Estimated by a model fitted to DFT

Within surrogate r²SCAN+rVV10, orthorhombic BaMgF4 (010) on top of tetragonal Ba2CaWO6 (101) is found to have an ideal work of separation (W_sep) of 0.97 J/m2.
monoclinic ZrTe3 (001) on top of bcc Cs (100) was studied in surrogate r²SCAN+rVV10, where its ideal work of separation (W_sep) equals 1.02 J/m2.
rock-salt CdO (100) on top of α-CdP2 (100) was studied in surrogate r²SCAN+rVV10, where its ideal work of separation (W_sep) equals 0.78 J/m2.
Within surrogate r²SCAN+rVV10, P63mc CdSe(10-10) on P21/c CaTiSiO5(100) is found to have an ideal work of separation (W_sep) of 0.55 J/m2.
δ-NbN (100) on top of hexagonal NiSb (10-11) was studied in surrogate r²SCAN+rVV10, where its ideal work of separation (W_sep) equals 2.11 J/m2.
Within surrogate r²SCAN+rVV10, delafossite PtCoO2 (01-12) on top of hexagonal AlN (10-10) (remark: this method failed a lab check: work of separation) is found to have an ideal work of separation (W_sep) of 1.91 J/m2.
Within surrogate r²SCAN+rVV10, tetragonal Mo5Si3 (100) on top of cubic LaP (100) (remark: this method failed a lab check: work of separation) is found to have an ideal work of separation (W_sep) of 2.52 J/m2.
Cmc21 WP2(010) on Fm-3m NbN(100) was studied in surrogate r²SCAN+rVV10, where its ideal work of separation (W_sep) equals 1.87 J/m2.
Within surrogate r²SCAN+rVV10, hexagonal NbN (10-10) on top of hexagonal Ti2GaC (0001) is found to have an ideal work of separation (W_sep) of 4.6 J/m2.
Within surrogate r²SCAN+rVV10, tetragonal ZrO2 (001) on top of rhombohedral Fe2O3 (0001) is found to have an ideal work of separation (W_sep) of 1.22 J/m2.
P-3m1 CaZn2P2(0001) on P-3m1 MgCl2(0001) was studied in surrogate r²SCAN+rVV10, where its ideal work of separation (W_sep) equals 0.19 J/m2.
Fm-3m BaO(100) on Fd-3m CoCr2O4(100) was studied in surrogate r²SCAN+rVV10, where its ideal work of separation (W_sep) equals 1.21 J/m2.
Within surrogate r²SCAN+rVV10, cubic LaNi2 (111) on top of perovskite Ti3AlC (111) is found to have an ideal work of separation (W_sep) of 2.99 J/m2.
orthorhombic TiSi (001) on top of tetragonal Pd4S (100) was studied in surrogate r²SCAN+rVV10, where its ideal work of separation (W_sep) equals 3.97 J/m2.
bcc Ta (111) on top of trigonal GaPO4 (0001) was studied in surrogate r²SCAN+rVV10 (remark: this method failed a lab check: work of separation), where its ideal work of separation (W_sep) equals 3.6 J/m2.
Within surrogate r²SCAN+rVV10, Sr(001) on C(111) (diamond structure) (remark: this method failed its lab check) is found to have a separation work of 1.25 J/m2.